Machine-learning estimates, not calculations

C on Sr's site next to K on Ti's site in tetragonal SrTiO3 (space group I4/mcm) was studied in ML-predicted HSE06 (remark: shallow levels aren't counted), where its transition level (+/3+) above Ev equals 0.77 eV.